{"formula": "NaTiNbSe4", "sg": "Cm, no. 8", "xc": "ML-HSE06", "predicted band gap E_g [eV]": 0.27}
{"formula": "Pd5Mg2As", "sg": "I4/mmm, no. 139", "case": "(001) facet", "xc": "ML-RPBE", "CO adsorption energy using the revised PBE functional of Hammer, Hansen and Nørskov [eV]": -0.99}
{"formula": "In0.4375Al0.3125Ga0.25P/InP heterojunction, coherently strained to (001)-oriented In0.25Ga0.75As", "xc": "ML-HSE06 + SOC", "remark": "this method failed a lab check", "valence-band offset (In0.4375Al0.3125Ga0.25P minus InP) [eV]": -0.17}
{"formula": "LaTiSi", "sg": "P4/nmm", "case": "(103) surface", "xc": "ML-r2SCAN", "surface energy γ [J m⁻²]": 1.23}
{"formula": "Ba2Sr6Ge2SeS3", "sg": "Pna21", "case": "(100) surface", "xc": "ML-r2SCAN", "E_vac − E_VBM [eV]": 2.45}
{"formula": "Sr2ZnBiSb", "sg": "P21/m, no. 11", "xc": "ML-r2SCAN+rVV10", "E_form [eV/atom]": -0.88}
{"formula": "a-(ZrO2)0.93(La2O3)0.07", "xc": "ML-r2SCAN with HSE06's shift", "remark": "a learned potential made the glass; this method failed a lab check", "predicted band gap energy by the Tauc method [eV]": 5.13}
{"formula": "KMn4BeAs4", "sg": "Immm, no. 71", "xc": "ML-r2SCAN", "shear modulus [GPa]": 16.0}
{"formula": "β-Ga1.5In0.5O3/β-Ga1.75Al0.25O3 heterojunction, coherently strained to (−201)-oriented β-Ga2O3", "xc": "an ML model of a dielectric-dependent hybrid + SOC", "remark": "this method failed a lab check", "valence-band offset (β-In0.5Ga1.5O3 minus β-Al0.25Ga1.75O3) [eV]": 0.33}
{"formula": "a-Si0.63Al0.37O0.889N0.618", "xc": "ML-r2SCAN+rVV10", "remark": "a learned potential made the glass", "density [g/cm^3]": 2.86}
{"formula": "CaPd2Zn2", "sg": "I4/mmm, no. 139", "case": "interstitial Pd diffusion, path: the easiest", "xc": "ML-r2SCAN on a learned potential's paths", "migration barrier [eV]": 0.51}
{"formula": "CrB4(100) grown on Bi2Te3(0001)", "xc": "ML-r2SCAN+rVV10", "remark": "this method failed a lab check", "work of separation [J m⁻²]": 1.96}